A machine-learned model estimated all of the following values to approximate the stated functional; they are not calculations or measurements. Some random noise has been added.

With surrogate hybrid DFT (HSE06), the complex binding energy (neutral defects, energy released on pairing) for a vanadium-on-Si substitution adjacent to Cu in an interstitial position in zinc-blende SiGe (alloy in an ordered configuration) is 1.3 eV.
For the capture energy (drop in energy on adding one neutral interstitial to the neutral cluster) of a single W interstitial attached to the dopant-decorated vacancy Mg2V in Si-I, surrogate hybrid DFT (HSE06) yields 2.6 eV.
Note on Li on Ge's site next to W on Ge's site in diamond-cubic Ge (Fd-3m): binding energy (positive if they attract) (between neutral defects) with surrogate hybrid DFT (HSE06) is 1.63 eV.
For a pair made of molybdenum in an interstitial position and substitutional lithium in Ge, the pairing energy (> 0 is attractive) for neutral defects at the surrogate hybrid DFT (HSE06) level of theory is 2.24 eV.
Method: surrogate hybrid DFT (HSE06); property: total binding energy; structure: the vacancy-dopant cluster Ga2PV in Ge (remark: all defects neutral); value: 2.5 eV.
The binding energy Eb (> 0 is attractive) for neutral defects for the F_Ge–Fe_i complex in Ge (germanium), according to surrogate hybrid DFT (HSE06), is 2.38 eV.
Checked the surrogate hybrid DFT (HSE06) E_bind (energy released on pairing) for neutral pair from neutral constituents for tungsten on a lattice site next to carbon at an interstitial site (W_Si–Cᵢ) in diamond cubic Si and got 2.7 eV.
Evaluating the binding energy Eb (energy cost of separating the pair) for neutral pair from neutral constituents for a Sc-on-Si substitution complexed with a N-on-Ge substitution in zinc-blende Si0.5Ge0.5 (modeled as an ordered alloy) with surrogate hybrid DFT (HSE06) gives 2.59 eV.
For interstitial Al next to interstitial S in diamond cubic Si (Fd-3m), surrogate hybrid DFT (HSE06) gives the binding energy for neutral defects (positive = bound) as 1.1 eV.
Surrogate hybrid DFT (HSE06) incremental interstitial binding energy for an interstitial Mo atom added to a vacancy with four Bi on neighbouring lattice sites in germanium (Ge) (remark: all defects neutral): 1.0 eV.
System: silver in an interstitial position neighboring iron in an interstitial position in zinc-blende SiGe (F-43m, no. 216, alloy with ordered site occupancy); functional: surrogate hybrid DFT (HSE06); binding energy for neutral pair from neutral constituents (positive if bound): 0.59 eV.
Estimated binding energy (positive if they attract) (between neutral defects) for vanadium on Ge's site next to interstitial Sc in zinc-blende SiGe (F-43m, an ordered alloy) (surrogate hybrid DFT (HSE06)): 1.59 eV.
The interstitial trapping energy (energy before capture minus energy after, neutral charge states throughout) obtained with surrogate hybrid DFT (HSE06) for Pd at an interstitial site trapped by a cluster of four Sb substituted next to a vacancy in Si-I is 1.2 eV.
For a system consisting of the Hf interstitial bound to a vacancy with three Te on neighbouring lattice sites in Si-I, the surrogate hybrid DFT (HSE06) incremental binding energy (separate cluster and interstitial minus the combined complex, all neutral) is about 1.0 eV.
The surrogate hybrid DFT (HSE06) result for the stepwise interstitial binding energy of an extra Ru atom between lattice sites attached to a cluster of four C substituted next to a vacancy in α-germanium (remark: all defects neutral) is 2.5 eV.
Applied to the (Na$_{\mathrm{Ge}}$ + Si$_{\mathrm{Ge}}$) complex in diamond-cubic germanium, surrogate hybrid DFT (HSE06) gives the pair binding energy for neutral defects (isolated defects minus complex) as 0.1 eV.
At the surrogate hybrid DFT (HSE06) level, the binding energy (positive if they attract) (between neutral defects) for interstitial Au next to interstitial Sc in diamond cubic Si (Fd-3m) is about 1.5 eV.
